Estimated by a model fitted to DFT

monoclinic HfO2 (P21/c), N_O-N_O complex / surrogate HSE06 / binding energy (positive if they attract) (N_O(-1) + N_O(+2) → N_O–N_O(+1)): 2.34 eV